Calculated results with some random noise added

approximate DFT-HSE06 gives a sulfur-on-oxygen substitution in monoclinic hafnium oxide a transition level above valence band (+2/0) of 2.64 eV.